These calculated values have been blurred a little, so none is exact

Crystal; Symmetry; Case; Theory; Remark; Result
wurtzite GaN; -; Ga vacancy and S substituting for N on neighbouring sites; approximate HSE06; S_N–v_Ga can rearrange into a lower defect; binding energy (positive if they attract) (between neutral defects) 4.18 eV
beta-Ga2O3; -; nearest-neighbour configuration of Be at a site normally held by Ga and Zn occupying one Ga site; approximate HSE06; -; pair binding energy (Be_Ga(-1) + Zn_Ga(-1) → Be_Ga–Zn_Ga(-2)) -0.21 eV
monoclinic ZrO2; -; Ca_Zr-Nb_Zr pair; approximate HSE06; "the host may rearrange around Ca_Zr–Nb_Zr(+1); the host may rearrange around Ca_Zr(0)"; energy released by the reaction Ca_Zr(0) + Nb_Zr(+1) → Ca_Zr–Nb_Zr(+1) 0.12 eV
Hf0.5Zr0.5O2 in hafnia's polar orthorhombic form, with Hf and Zr in alternate (001) planes; -; Al_Zr substitution paired with Y at a Hf site; approximate HSE06; -; binding energy (positive if they attract) (Al_Zr(0) + Y_Hf(0) → Al_Zr–Y_Hf(0)) 1.32 eV
polar orthorhombic HfO2; Pca21; empty O lattice site next to interstitial H; approximate HSE06; the atom fills the vacancy; binding energy (positive if they attract) (v_O(0) + H_i(+1) → v_O–H_i(+1)) 2.75 eV
4H-SiC; -; nearest-neighbour pair of B at a site normally held by C and a single B atom replacing C; approximate HSE06; -; +1/0 level relative to the VBM 0.36 eV
InGaZnO4; P2/m; nearest-neighbor pair of a vacant O site and the Ga vacancy, an ordered alloy; approximate HSE06; "the host may rearrange around v_Ga(0); v_Ga can rearrange into a lower defect"; binding energy in the neutral charge state 3.88 eV
wurtzite AlN; -; beryllium substituting for aluminum paired with a Li_Al substitution; approximate HSE06; -; thermodynamic -2/-3 level above the valence band 3.64 eV
α-Al2O3; -; substitutional C on the O sublattice next to a Zr_Al substitution; approximate HSE06; "C_O–Zr_Al(-2) is lower with its parts further apart; C_O–Zr_Al(-2) has rearranged away from the named sites; the host may rearrange around C_O–Zr_Al(-2)"; ε(-1/-2) referenced to the valence band edge 7.53 eV
diamond cubic Si; Fd-3m; Ga on Si's site next to Ga on Si's site; approximate HSE06; -; thermodynamic -1/-2 level above the valence band 0.99 eV
alpha-quartz SiO2; P3221; H_i interstitial beside an extra, interstitial F atom; approximate HSE06; -; location of ε(+1/0) above the valence band edge 0.2 eV
cubic BN; -; complex of oxygen at a nitrogen site and a V_B vacancy; approximate HSE06; -; position of the 0/-1 level above the VBM 2.41 eV
TiO2; P42/mnm; +3 state of Cl_O bound to a nearest-neighbour O vacancy, rutile; approximate r2SCAN; -; long-range migration barrier (in all three dimensions) 1.94 eV
zinc-blende GaAs; F-43m; S_As-V_Ga complex; approximate HSE06; v_Ga can rearrange into a lower defect; binding energy (positive if they attract) (Fermi level at the valence band's top) 0.51 eV
zinc-blende InP; F-43m; Mg_In-Se_P pair; approximate HSE06; -; binding energy at E_F = the valence band's top 0.31 eV
cubic Y2O3; Ia-3; interstitial H next to interstitial H; approximate HSE06; -; neutral complex dissociation energy 3.5 eV
MgO; Fm-3m; Sc replacing a Mg atom next to a V_Mg vacancy; approximate HSE06; -; thermodynamic charge transition level (+2/+1) from the valence band 0.07 eV
diamond-cubic Ge; Fd-3m; interstitial F as a nearest neighbour of one P atom in place of a host Ge atom; approximate HSE06; -; binding energy evaluated at mid-gap 0.45 eV
rhombohedral LaAlO3; -; complex of the V_O defect and Mg occupying one Al site at nearest-neighbour separation; approximate HSE06; -; binding energy for all-neutral constituents 3.38 eV